# ML estimates for real and hypothetical materials (not calculations)

crystal & space group & system & method & remark & result \\
\hline
chalcopyrite AgInTe$_2$ & - & Y-on-Ag substitution, defect formation energy minimized over growth conditions & ML-r2SCAN+rVV10 with HSE06 band edges & further charges may be stable & defect formation energy with E$_F$ halfway between the VBM and CBM 1.8 eV \\
RhSi(110) with a fcc Co(111) overlayer & - & - & ML-r2SCAN+rVV10 & this method failed a lab check & W$_{sep}$ 3.7 J/m² \\
tetragonal Pb4 Ta2 Y1 & I4/mmm & - & ML-r2SCAN & - & heat of formation 0.0 eV atom⁻¹ \\
tetragonal Mg1 N4 Sc3(001) & I4/mmm & - & ML-r2SCAN+rVV10 & - & γ$_{surf}$ 1.4 J/m² \\
MoSe$_2$(0001) with a Bi$_4$Se$_3$(0001) overlayer & - & - & ML-r2SCAN+rVV10 & this method failed a lab check & W$_{sep}$ 0.3 J/m² \\
monolayer SnS on RuO2(110) & - & - & ML-r2SCAN+rVV10 & - & work of separation without relaxation 1.9 J/m² \\
tetragonal Ge1 Si5(213) & I$\bar{4}$m2 & - & an ML model of the study of adsorption in HSE06+D4 (starting from r2SCAN's structures) & - & S* adsorption energy ΔE$_{ads}$ (hybrid DFT, HSE06+D4) -1.4 eV \\
Al2SSe2 & I41md & - & ML-HSE06 & - & estimated band gap 3.7 eV \\
orthorhombic Ge1 Mg1 O3 & Cmcm & Cd interstitial & an ML model of the study of a defect (r2SCAN, against HSE06's band edges) & further charges may be stable & defect formation energy (DFE) with E$_F$ at the center of the band gap, under defect-favoring growth conditions 5.8 eV \\
Ge$_2$As$_2$Te$_5$(0001) on top of PbTe(111) & - & - & ML-r2SCAN+rVV10 with HSE06 band edges & - & band offset VBM(film) − VBM(substrate) -0.3 eV \\
orthorhombic Ag2 Ge1 La6 S14 Sn1 & P2$_1$2$_1$2$_1$ & - & ML-r2SCAN & - & clamped-ion dielectric permittivity ε(∞) 6.8 \\
tetragonal Ag1 Bi1 Co1 F6 & P4$_2$nm & - & ML-r2SCAN & - & estimated band gap 1.9 eV \\
rhombohedral Ca1 F12 Si2 Sr1 & R$\bar{3}$m & - & ML-r2SCAN & - & valence-band hole effective mass 9 m_e \\
triclinic Ca3 Nb3 O14 Sc1 Ti1 & P1 & - & ML-r2SCAN & - & heat of formation -3.3 eV atom⁻¹ \\
monoclinic C$_4$H$_6$O$_7$Sr & P2$_1$ & - & ML-r2SCAN+rVV10 & - & shear modulus G 18 GPa \\
amorphous La37Ge15Te48 & - & - & ML-r2SCAN & a learned potential made the glass & static relative permittivity 25 \\
InAlAs (In fraction 0.5625)/InP interface (substrate: GaAs(001)) & - & - & ML-HSE06 + SOC & this method failed a lab check & band offset CBM(second layer) − CBM(first layer) -0.2 eV \\
amorphous SrO-doped SiO$_2$ (17 mol% SrO) & - & - & ML-r2SCAN & a learned potential made the glass & static relative permittivity 5.6 \\
Cu(001)/TiO$_2$(101) (anatase structure) interface & - & - & ML-r2SCAN+rVV10 with HSE06 band edges & - & Schottky barrier Φ$_n$ 0.1 eV \\
Hf2Au on Ge(111) & - & - & ML-r2SCAN with HSE06 band edges & this method failed a lab check & Schottky barrier Φ$_n$ 0.5 eV \\
BiSnIrO6 & P-31c & - & ML-r2SCAN & - & shear modulus G 58 GPa \\
amorphous Lu$_2$O$_3$-doped HfO$_2$ (6.4 mol% Lu$_2$O$_3$) & - & - & ML-r2SCAN & a learned potential made the glass & static relative permittivity 19 \\
Li$_2$S(111) on top of As$_2$Se$_3$(010) & - & - & ML-r2SCAN+rVV10 with HSE06 band edges & - & band offset VBM(film) − VBM(substrate) 0.0 eV \\
Cd2In3GaTe8 & I4/mmm & (107) surface & ML-r2SCAN & - & r2SCAN-calculated hydrogen adsorption energy ΔE_H 0.0 eV \\
trigonal Ir2 Mg6 Ni8 Pt9 Sr3(11$\bar{2}$0) & P3m1 & - & ML-r2SCAN & - & E$_{vac}$ − E$_F$ 3.9 eV \\
Ta6GeBi & P4/mmm & - & ML-r2SCAN & - & unscreened plasma frequency 3.7 eV \\
PbSnO$_3$/LaAl$_{0.25}$Sc$_{0.75}$O$_3$ interface (substrate: KNbO$_3$(001)) & - & - & an ML model of a dielectric-dependent hybrid + SOC & this method failed a lab check & band offset CBM(second layer) − CBM(first layer) 2.7 eV \\
RbKGa2O4 & Pbca & - & ML-r2SCAN+rVV10 & - & m$_e$* 0.4 m_e \\
Bi & C2/m & dilute Cu solute & ML-r2SCAN+rVV10 & - & E$_{sol}$ relative to the pure solute element 1.1 eV \\
rhombohedral Ru4 Sb1 Ti3(10$\bar{1}$1) & R$\bar{3}$m & - & ML-r2SCAN & - & γ$_{surf}$ 2.2 J/m² \\
SiGe (Ge fraction 0.78125)/In$_{0.375}$Al$_{0.25}$Ga$_{0.375}$As$_{0.25}$P$_{0.75}$ interface (substrate: Si$_{0.5}$Ge$_{0.5}$(001)) & - & - & ML-HSE06 + SOC & this method failed a lab check & band offset VBM(first layer) − VBM(second layer) 0.8 eV \\
monoclinic F1 Mo1 N1(100) & Pc & - & ML-r2SCAN & - & γ$_{surf}$ 0.5 J/m² \\